Machine-learning estimates, not calculations

surrogate HSE06 predicts that substitutional Mo on the In site directly beside Lu occupying one In site in zinc-blende InP has a binding energy with the Fermi level at mid-gap of 0.08 eV. surrogate HSE06 predicts that the Ba_In-In_i complex in bixbyite In2O3 has a binding energy (positive if they attract) (Ba_In(-1) + In_i(+3) → Ba_In–In_i(+2)) of 1.8 eV. ML-HSE06 gives the nearest-neighbour configuration of substitutional La on the Zr site and the In_Hf substitutional defect in Hf0.5Zr0.5O2 in hafnia's polar orthorhombic form, with Hf and Zr in alternate (001) planes a binding energy (attraction positive) for In_Hf(0) + La_Zr(0) → In_Hf–La_Zr(0) of 0.93 eV. ML-predicted HSE06 predicts that the Ni interstitial in the first coordination shell of C occupying one Zn site in wurtzite ZnO [P63mc] has a neutral binding energy of 1.68 eV.